Estimates, from a fitted model

# ML-estimated band gap energy [electron volts]; ML-estimated indentation hardness [GPa]; ML-estimated formation enthalpy [eV atom⁻¹]; ML-estimated optical dielectric constant; ML-estimated volume per atom [Å³]
FeBr2·2H2O: 3.3 1.46 -1.0 3.13 13.8
NaSnSb: 0.38 1.38 -0.29 12.6 31
AgNdS2: 2.2 1.56 -1.5 7.2 22
FeO3Re: 1.1 8.8 -1.6 7.3 10.6
MgRh2Se4: 1.1 3.35 -0.70 10.1 21
Sr2W0.5Mo0.5O5: 3.5 4.86 -2.9 3.97 14.2
GaCuHg2S4: 1.1 1.71 -0.46 8.0 22
Kr0.9Cd0.1: 9.2 0.374 -0.58 2.65 43